Approximate values from a learned model for real and hypothetical materials (not first-principles results).

In₃Ni₂Ti₃ (P6̄2m) by ML-r2SCAN => shear modulus μ 64 GPa
Na2LiSbS4 (Pca21) by ML-r2SCAN+rVV10 => shear modulus μ 10.8 GPa
AuAgPd₆ (P4/mmm) by ML-r2SCAN => shear modulus μ 45.4 GPa
MgBaSi₄ (P3̄m1) by ML-r2SCAN => shear modulus μ 39.1 GPa
WTa₂Ra₄O₁₂ (R3m) by ML-r2SCAN+rVV10 => shear modulus μ 65 GPa
Rh₂CuLaB (I4₁/acd) by ML-r2SCAN => shear modulus μ 48.4 GPa
Al₃GeSe₂ (P3m1) by ML-r2SCAN => shear modulus μ 16.1 GPa
Ti₂HfK₆Se₃S₆ (Cmcm) by ML-r2SCAN+rVV10 => shear modulus μ 12.3 GPa
AgPt₆W (P4/mmm) by ML-r2SCAN => shear modulus μ 89 GPa
Ti2VMo2 (R-3m) by ML-r2SCAN => shear modulus μ 55 GPa
GaZnHf (P6̄m2) by ML-r2SCAN => shear modulus μ 85 GPa
Li4Pb3Cu3Nb2O16 (Cm) by ML-r2SCAN+U => shear modulus μ 50 GPa
Ru₂Ag₂O₇ (C2/m) by ML-r2SCAN => shear modulus μ 14.7 GPa
WInTiB₆ (P6̄m2) by ML-r2SCAN => shear modulus μ 121 GPa
Al₆Cu₆Sc (Immm) by ML-r2SCAN => shear modulus μ 83 GPa
Ru₆Pd₃Co₂Zn₁₂Al (P4/mmm) by ML-r2SCAN => shear modulus μ 73 GPa